Estimated by a model fitted to DFT

Task: estimate the estimated r2SCAN+rVV10 result for HfRu (100) grown on Si$_2$N$_2$O (110) (remark: this method failed a lab check: work of separation).
Answer: work of separation 3.03 J/m2

Task: estimate the estimated r2SCAN+rVV10 result for V$_3$Ge (100) grown on Pt$_2$Ge$_3$ (201).
Answer: work of separation 3.33 J/m2

Task: estimate the estimated r2SCAN+rVV10 result for PtGe$_2$ (010) grown on YCuO$_2$ (11$\bar{2}$0) (remark: this method failed a lab check: work of separation).
Answer: work of separation 1.19 J/m2

Task: estimate the estimated r2SCAN+rVV10 result for Cu$_3$Al (001) grown on monoclinic BiVO$_4$ (11$\bar{1}$) (remark: this method failed a lab check: work of separation).
Answer: work of separation 1.14 J/m2

Task: estimate the estimated r2SCAN+rVV10 result for ZrN (100) grown on ZrAl$_3$ (101).
Answer: work of separation 2.18 J/m2

Q: What does estimated r2SCAN+rVV10 give for ZrOS (110) grown on AlInAs$_2$ (112) [zincblende (110)]?
A: The work of separation is 1.42 J/m2.

Task: estimate the estimated r2SCAN+rVV10 result for LaNi$_2$ (110) grown on In (001).
Answer: work of separation 2.3 J/m2

Task: estimate the estimated r2SCAN+rVV10 result for ZrAl$_3$ (001) grown on ZnSiAs$_2$ (100) (remark: this method failed a lab check: work of separation).
Answer: work of separation 1.48 J/m2

Task: estimate the estimated r2SCAN+rVV10 result for Pm-3m LuMg(110) on Im-3m W(100).
Answer: work of separation 4.23 J/m2

Task: estimate the estimated r2SCAN+rVV10 result for Pt$_5$Se$_4$ (001) grown on FePt (101).
Answer: work of separation 1.95 J/m2

Q: What does estimated r2SCAN+rVV10 give for Pnma Nd2S3(101) on R-3m Sr2NI(10-14)?
A: The work of separation is 0.95 J/m2.

Task: estimate the estimated r2SCAN+rVV10 result for AuSn (0001) grown on MoN (10$\bar{1}$1).
Answer: work of separation 2.08 J/m2

Q: What does estimated r2SCAN+rVV10 give for PtTe (0001) grown on ZrTe (11$\bar{2}$0)?
A: The work of separation is 1.18 J/m2.

Q: What does estimated r2SCAN+rVV10 give for Mo$_5$Si$_3$ (101) grown on Mg (0001)?
A: The work of separation is 2.37 J/m2.

Q: What does estimated r2SCAN+rVV10 give for P63/mmc Dy(10-10) on F-43m SiGe(110) (remark: this method failed a lab check: work of separation)?
A: The work of separation is 2.79 J/m2.

Q: What does estimated r2SCAN+rVV10 give for ZrB$_{12}$ (100) grown on YZn (110)?
A: The work of separation is 3.57 J/m2.